Learned estimates of DFT results for possibly hypothetical materials (not calculations)

ML-r²SCAN+rVV10 run on orthorhombic CaPt₂As (Pnma, #62) finished: total DOS at the Fermi energy calculated with SOC = 0.338 per eV per atom
ML-r²SCAN+rVV10 run on triclinic C₁₂H₆N₄O₂Mg (P1̄, #2) finished: C66 = 13.1 GPa